Neural-network predictions (not simulated directly)

When K2Rb4MgRu2F14 (space group P2_1) is calculated with ML-r²SCAN, the highest longitudinal phonon frequency at gamma is 594 cm-1. When mercurous sulfate (Hg2SO4) (space group P2/c) is calculated with ML-r2SCAN+rVV10, the highest longitudinal phonon frequency at gamma is 1200 cm-1. We ran ML-r2SCAN+rVV10 on CaV2W4S12 (space group P-31m) and found that its highest longitudinal phonon frequency at gamma is 443 cm-1. We ran ML-r²SCAN on samarium arsenate (SmAsO4) (space group P2/c) and found that its highest longitudinal phonon frequency at gamma is 886 cm-1. When CaScGaS4 (space group Imma) is calculated with ML-r2SCAN+rVV10, the highest longitudinal phonon frequency at gamma is 407 cm-1. When RbCrVI6 (space group P312) is calculated with ML-r2SCAN+U+rVV10, the highest longitudinal phonon frequency at gamma is 235 cm-1. We ran ML-r²SCAN on magnesium selenate (MgSeO4) (space group Cmce) and found that its highest longitudinal phonon frequency at gamma is 997 cm-1. When AgGaW2O8 (space group I-4) is calculated with ML-r²SCAN, the highest longitudinal phonon frequency at gamma is 965 cm-1. We ran ML-r2SCAN+U on AgMoF6 (space group P-1) and found that its highest longitudinal phonon frequency at gamma is 708 cm-1. When Mn3VSe4 (space group Cmm2) is calculated with ML-r²SCAN, the highest longitudinal phonon frequency at gamma is 285 cm-1. When Dy3NiGaO7 (space group P6_3) is calculated with ML-r²SCAN, the highest longitudinal phonon frequency at gamma is 709 cm-1. When Cr2PMoO6 (space group R3) is calculated with ML-r2SCAN+U, the highest longitudinal phonon frequency at gamma is 835 cm-1. We ran ML-r2SCAN+U on magnesium metaphosphate (MgP2O6) (space group C2/c) and found that its highest longitudinal phonon frequency at gamma is 1354 cm-1. We ran ML-r²SCAN on Ga2Ge2O7 (space group C2/c) and found that its highest longitudinal phonon frequency at gamma is 976 cm-1. We ran ML-r2SCAN+U on Be5Cu2NiO8 (space group I4_1/amd) and found that its highest longitudinal phonon frequency at gamma is 945 cm-1. When Rb4Bi6TeI2O9 (space group I4/mmm) is calculated with ML-r2SCAN+rVV10, the highest longitudinal phonon frequency at gamma is 574 cm-1. When K2BeH4 (space group P2_1/c) is calculated with ML-r²SCAN, the highest longitudinal phonon frequency at gamma is 1751 cm-1. When Y4TiInO9 (space group Pm-3) is calculated with ML-r2SCAN+U, the highest longitudinal phonon frequency at gamma is 647 cm-1. We ran ML-r2SCAN+U on Sn7H12F4 (space group P4_2/m) and found that its highest longitudinal phonon frequency at gamma is 2225 cm-1. When C8H8N4S (space group P-1) is calculated with ML-r²SCAN, the highest longitudinal phonon frequency at gamma is 3354 cm-1. When Zr2SnO5 (space group Pnma) is calculated with ML-r2SCAN+rVV10, the highest longitudinal phonon frequency at gamma is 775 cm-1. When B2SbP (space group I-42d) is calculated with ML-r2SCAN+rVV10, the highest longitudinal phonon frequency at gamma is 761 cm-1. We ran ML-r2SCAN+U on ilmenite-type ZnMnO3 and found that its highest longitudinal phonon frequency at gamma is 693 cm-1. We ran ML-r2SCAN+U on Mg4VF10 (space group C2/m) and found that its highest longitudinal phonon frequency at gamma is 615 cm-1. When ZnGa2Se3S (space group P1) is calculated with ML-r²SCAN, the highest longitudinal phonon frequency at gamma is 350 cm-1. We ran ML-r2SCAN+U on Ba2CuWO6 (space group Cmc2_1) and found that its highest longitudinal phonon frequency at gamma is 831 cm-1. When YMgO3 (space group P321) is calculated with ML-r2SCAN+U, the highest longitudinal phonon frequency at gamma is 701 cm-1. We ran ML-r²SCAN on Hg2CuTeO6 (space group R3) and found that its highest longitudinal phonon frequency at gamma is 673 cm-1. We ran ML-r²SCAN on Au3Hf2F14 (space group P-1) and found that its highest longitudinal phonon frequency at gamma is 650 cm-1. We ran ML-r2SCAN+U on KAg2FeV2O8 (space group P-3) and found that its highest longitudinal phonon frequency at gamma is 938 cm-1. We ran ML-r2SCAN+U on BaGd2FeO5 (space group Cm) and found that its highest longitudinal phonon frequency at gamma is 664 cm-1. When KNaAl10S16 (space group Cmc2_1) is calculated with ML-r²SCAN, the highest longitudinal phonon frequency at gamma is 568 cm-1.